Approximate values: calculated results with some random noise added.

The approximate dielectric-dependent hybrid+SOC functional places the hole barrier from the first layer into the second for a BaTi0.25Hf0.75O3/LaIn0.75Sc0.25O3 heterostructure, strained to LaSc0.25In0.75O3 (001) at -0.3 eV.
If you need the binding energy (positive if they attract) (between neutral defects) for Bi on Ge's site next to interstitial H in diamond-cubic Ge (Fd-3m), approximate HSE06 hybrid DFT gives 1.6 eV.
The value we adopt for the approximate r2SCAN meta-GGA binding energy (positive if they attract) (Mg_Al(0) + Zn_Al(+1) → Mg_Al–Zn_Al(+1)) of the Mg-Zn pair (Mg_Al–Zn_Al) in α-alumina (R-3c, rhombohedral) is 0.18 eV.
Evaluating the hole barrier from the lower sheet into the upper for 1L-GaSe/1L-SnSe2 (remark: this method failed a lab check: barrier for holes) with approximate r2SCAN+rVV10 with HSE06 band edges gives -0.64 eV.
We consider the Ca-Cu pair (Ca_Al–Cu_i) in α-alumina, for which the approximate r2SCAN meta-GGA metastable transition level above valence band (0/-1) is about 7.22 eV.
When In hopping between interstitial positions in zinc-blende boron nitride (q=+1) is treated with approximate HSE06 hybrid DFT, the migration barrier (in all three dimensions) is about 6.69 eV.
The approximate r2SCAN meta-GGA functional places the segregation energy (from the interior of GaN) for a substitutional Mg impurity (Al or Ga site) at the Al0.25Ga0.75N/GaN(0001) interface (sheet concentration of 2.85×10¹⁴ atoms/cm²) at about -0.07 eV.
For reference, the approximate HSE06 hybrid DFT segregation energy (from the interior of GaAs) for a substitutional Zn impurity (Al or Ga site) at the AlAs/GaAs(001) interface (sheet concentration of 1.56×10¹⁴ atoms/cm²) is about 0.09 eV.
